Crystal & Space group & Case & Theory & Remark & Result \\
\hline
CaCd$_{4}$S$_{5}$ & R3m & (11$\bar{2}$0) surface, from the bulk band edges & ML-r2SCAN+rVV10 & - & IP 6.01 eV \\
GaAsS3 & Cmc21 & - & ML-r2SCAN meta-GGA & - & isotropic average of the lattice thermal conductivity tensor at 300 K without isotopic disorder (phonon Boltzmann equation, r2SCAN meta-GGA) 2.67 W/(m K) \\
β-Ga$_{1.25}$Al$_{0.75}$O$_{3}$/β-Ga$_{1.75}$In$_{0.25}$O$_{3}$ (substrate: β-Al$_{0.75}$In$_{0.25}$GaO$_{3}$(001)) & - & - & an ML model of a dielectric-dependent hybrid + spin-orbit coupling & this method failed a lab check & band offset VBM(first layer) − VBM(second layer) -0.05 eV \\
Sr$_{3}$Mg$_{2}$O$_{6}$ & Cccm & - & ML-r2SCAN+U & - & predicted electronic band gap 2.75 eV \\
Fe$_{0.62}$B$_{0.29}$Hf$_{0.09}$ glass & - & - & ML-r2SCAN meta-GGA & a learned potential made the glass; the modulus is about 15% above a fully relaxed glass's & Young's modulus 185 GPa \\
TbMg (110)/hexagonal CdS (11$\bar{2}$0) contact & - & - & ML-r2SCAN+rVV10 with HSE06 band edges & this method failed a lab check; 4f levels left out & Schottky barrier to the conduction band -0.16 eV \\
C$_{15}$H$_{11}$BF$_{2}$N$_{2}$ & C2/c & - & ML-r2SCAN+rVV10 & - & G 5.9 GPa \\
Al$_{0.0625}$Ga$_{0.9375}$As$_{0.3125}$P$_{0.6875}$/In$_{0.5625}$Al$_{0.3125}$Ga$_{0.125}$P (substrate: GaAs(001)) & - & - & ML-HSE06 + spin-orbit coupling & this method failed a lab check & band offset VBM(first layer) − VBM(second layer) 0.40 eV \\